## Hf2Ge2H (R-3m, No. 166)
ML-DFT-r2SCAN results
estimated band gap: 0.00 eV

## Mn2CdS4 (P-62m, No. 189)
ML-DFT-r2SCAN results
estimated band gap: 0.00 eV

## Au2TcPb (P3m1, No. 156)
ML-DFT-r2SCAN results
estimated band gap: 0.00 eV

## Ga3SbAs2 (P42/mmc)
ML-r2SCAN+rVV10 results
estimated band gap: 0.00 eV